These calculated values have been blurred a little, so none is exact

With approximate HSE06, we obtain for diffusing Ag interstitials with charge +1 in β-Si3N4 a migration enthalpy (along [0 0 1]) of 0.1 eV.